Surrogate-model predictions for real and hypothetical materials (not simulated directly).

We ran ML-HSE06 hybrid DFT on orthorhombic Ba3IrO4Cl2 in Amm2, orthorhombic and found that its estimated bandgap is 1.63 eV.
When the (110) surface plane of cubic CuCo in Pm-3m, cubic is calculated with ML-RPBE, the RPBE-calculated hydrogen adsorption energy ΔE_H* is -0.33 eV.
We ran ML-r2SCAN+rVV10 on amorphous yttrium aluminum oxide (Y0.75Al0.25O1.5) (remark: a learned potential made the glass) and found that its Young's modulus is 116 GPa.
We ran ML-r2SCAN meta-GGA on monoclinic Ba2Pd(PtO4)2 in C2/m, monoclinic (remark: without LO-TO splitting) and found that its highest-frequency Γ mode without LO–TO splitting is 619 cm^-1.